ML estimates for materials that may not exist (not first-principles results).

With ML-r²SCAN, we obtain for Y3WO6(LaO3) (space group P63) (at 300 K) a wavenumber below which vibrational modes carry 90% of the heat current of 181 1/cm.
Calculations on AgPd2O3 (space group R-3m) with ML-r²SCAN yield a mn* parallel to the (001) plane of 1.21 m0.
Calculations on CsRb₄NaCdBi₄ (space group P6̄m2) with ML-r2SCAN+rVV10 yield a spin-orbit-corrected cohesive energy E_coh of 1.80 eV atom⁻¹.
With ML-r²SCAN, we obtain for MnZn₃S₄ (space group P4̄3m) (at a temperature of 300 K) an isochoric volumetric heat capacity of 1.86 MJ/(m³ K).
With ML-r²SCAN, we obtain for C₅H₄O₃N₂ (space group Cmc2₁) a predicted lowest direct bandgap of 3.24 eV.
With ML-r2SCAN+rVV10, we obtain for Mg₄ScGa₃Ag₄Te₁₂ (space group Cm) (at a temperature of 300 K) a lattice thermal conductivity κl in the c direction of 0.99 W m-1 K-1.
Calculations on La₂AuPd₃P₄ (space group P4̄m2) with ML-r²SCAN yield a volume-specific absorption cross-section σ_abs/V of a small sphere in H₂O (700–1350 nm) of 7.93 μm²/μm³.
With ML-r²SCAN, we obtain for Ru₂O(AsO₄) (space group I4₁/amd) a Curie-Weiss temperature θCW of 168 K.